# Machine-learning estimates for real and hypothetical materials

When ScGa2O6 in P21 is calculated with ML-r2SCAN+U, the minimum lattice thermal conductivity is 1.6 W/(m K).

When Ba₃SnRh₂F₁₄ in P1 is calculated with ML-r2SCAN+U, the minimum lattice thermal conductivity is 0.69 W/(m K).

When Ti3Cu8Ni in R3m is calculated with ML-r2SCAN (remark: probably metallic, and in good metals electrons carry most of the heat), the minimum lattice thermal conductivity is 1.2 W/(m K).

We ran ML-r2SCAN+U on Ba3Fe2O5 in P-1 and found that its minimum lattice thermal conductivity is 0.83 W/(m K).

When Y₃Ga₄Ge₂Rh₃ in Cmmm is calculated with ML-r2SCAN (remark: probably metallic, and in good metals electrons carry most of the heat), the minimum lattice thermal conductivity is 0.82 W/(m K).

When Ag₃Rh₂P₄ in C2/m is calculated with ML-r2SCAN (remark: probably metallic, and in good metals electrons carry most of the heat), the minimum lattice thermal conductivity is 0.78 W/(m K).

We ran ML-r2SCAN on La₃Zn₃Al₈ in Immm (remark: probably metallic, and in good metals electrons carry most of the heat) and found that its minimum lattice thermal conductivity is 0.9 W/(m K).

We ran ML-r2SCAN on ZrRhPtZn in Amm2 (remark: probably metallic, and in good metals electrons carry most of the heat) and found that its minimum lattice thermal conductivity is 0.82 W/(m K).